Estimated by a model fitted to DFT

Formula; Case; Functional; Result
In0.5Ga0.5As, with In and Ga in alternate (001) planes (the real alloy is mostly random); nearest-neighbour configuration of substitutional B on the In site and a single Hf atom replacing Ga; ML-predicted HSE06; binding energy evaluated at mid-gap 0.11 eV
ferroelectric orthorhombic HfO2; Ca on the Hf site beside Al on the Hf site; estimated HSE06; binding energy of the pair in charge state -1 1.24 eV
diamond (C); Na interstitial and the P-on-C substitution side by side; ML-estimated HSE06; association energy for P_C(0) + Na_i(+1) → P_C–Na_i(+1) 0.2 eV
monoclinic ZrO2; Si on the O site next to a Be atom at an interstitial site; ML-HSE06; binding energy (Fermi level at the host's own trapped hole's level) -1.37 eV